# Output of a DFT surrogate for real and hypothetical materials

Calculations on the (021) surface of AgGa5Te8 (C2) (from the bulk band edges) with ML-HSE06 yield an ionization energy of 5.3 eV.

Calculations on amorphous tin tantalum oxide (Sn0.82Ta0.18O2.09) with ML-r²SCAN+rVV10 (remark: a learned potential made the glass) yield a Young's modulus of elasticity of 121 GPa.

Calculations on Ba2Al2Se5 (Aea2) with ML-r²SCAN and r²SCAN+rVV10 yield a total (electronic + ionic) dielectric constant of 10.

Calculations on Ag4CdSi2S7 (Cc, #9) with ML-r²SCAN yield a total (electronic + ionic) dielectric constant of 10.

Calculations on a Fe vacancy defect in Nb2FeCoSnSb (Pbcn, #60) (at the defect's most favorable μ limit) with ML-r²SCAN with HSE06 band edges (remark: further charges may be stable) yield a formation energy for E_F in the middle of the band gap of 1.7 eV.

Calculations on O migration by the vacancy mechanism in Tb4Hf2Ti6Pb5O27 (R-3m) (charge: -2, path: the easiest) with ML-r²SCAN on a learned potential's paths yield an E_mig of 0.6 eV.

Calculations on Mg and Au on each other's sites in Mg5Au4Al4 (I4/m) (charge: 0) with ML-r²SCAN yield a total energy change on exchanging the positions of two nearby atoms of 1.2 eV.

With ML-r²SCAN, we obtain for the (10-12) surface of SiZrRe3Ni (P-6m2) a specific surface energy of 2.6 J/m2.

With an ML model of a dielectric-dependent hybrid+SOC, we obtain for β-In0.25Ga1.75O3/β-Al1.5Ga0.5O3 on β-AlGaO3(001) (remark: this method failed a lab check) a valence band offset (β-In0.25Ga1.75O3 relative to β-Al1.5Ga0.5O3) of 0.4 eV.

Calculations on La3Sn (Pm-3m, #221) with ML-r²SCAN yield a shear modulus of 24 GPa.

With ML-GW (G₀W₀@r²SCAN), we obtain for Sc2SiO5 (P-1) an estimated band gap of 7.2 eV.

Calculations on the cobalt disilicide (111)/gallium telluride monolayer contact with ML-r²SCAN+rVV10 with HSE06 band edges (remark: this method failed a lab check) yield an electron Schottky barrier of 1.3 eV.

Calculations on amorphous Si0.215C0.656N0.129:H (7 at.% H, 2.328 g/cm3) with ML-r²SCAN+rVV10 (remark: a learned potential made the glass) yield a Young's modulus of elasticity of 191 GPa.

With ML-r²SCAN with HSE06 band edges, we obtain for antisite Hf on the Mg sublattice in Mg2HfO4 (C2/c, #15) (at the defect's most favorable μ limit) (remark: further charges may be stable) a formation energy for E_F in the middle of the band gap of -2.1 eV.

Calculations on Al2Ge2O7 (Fd-3m) with ML-r²SCAN yield a bulk modulus B_0 of 261 GPa.

Calculations on MgCrVS4 (Imma) (at 300 K) with ML-r²SCAN yield a κ_L (isotopically pure) of 11 W/m·K.

With ML-r²SCAN, we obtain for Mg4Ga4Ge (I4/mmm, #139) a bare plasma frequency ω_pl of 7.1 eV.

Calculations on AgPdO(PO4) (P-1, #2) with ML-r²SCAN yield a bulk modulus B_0 of 101 GPa.

Calculations on one mercury and one copper atom with their lattice sites swapped in Cu2HgGaS4 (I-42m, #121) (charge: 0) with ML-r²SCAN yield a total energy change on exchanging the positions of two nearby atoms of 0.2 eV.

With ML-r²SCAN+rVV10, we obtain for the Cu3Au (111)/hafnium diselenide monolayer contact an ideal work of separation (unrelaxed) of 0.8 J/m2.

With ML-HSE06+SOC, we obtain for CdxZn1−xO (x = 0.125)/MgxZn1−xO (x = 0.375) on Mg0.0625Zn0.9375O(0001) (remark: this method failed a lab check) a valence band offset (Cd0.125Zn0.875O relative to Mg0.375Zn0.625O) of 0.4 eV.

With ML-r²SCAN+rVV10, we obtain for the lutetium (10-11)/rubidium chloride (100) interface (remark: this method failed a lab check) an ideal work of separation (W_sep) of 0.4 J/m2.

Calculations on Pb4MgS5 (I4/m, #87) with ML-r²SCAN+rVV10 yield a bulk modulus B_0 of 62 GPa.

With ML-r²SCAN with HSE06's shift, we obtain for amorphous Al61Si18Li16Sr5 oxide (remark: a learned potential made the glass; this method failed a lab check) an estimated Tauc gap of 5.9 eV.